Estimated by a model fitted to DFT

## Pm-3m TmAu(100) on Pm-3m YbHg(111)
ML-estimated r²SCAN+rVV10 results
work of interfacial separation: 2.29 J m⁻²

## P4/mmm NbRu(111) on Pm-3m YZn(110)
ML-estimated r²SCAN+rVV10 results
work of interfacial separation: 3.62 J m⁻²

## Ru(0001) on top of scheelite-type CaMoO4(001)
ML-estimated r²SCAN+rVV10 results
remark: this method failed a lab check: a work of adhesion's change between two substrates
work of separation (WoS): 1.07 J m⁻²

## Fd-3m Ge(111)/P-31m SrSb2O6(11-20) interface
ML-estimated r²SCAN+rVV10 results
work of interfacial separation: 1.63 J m⁻²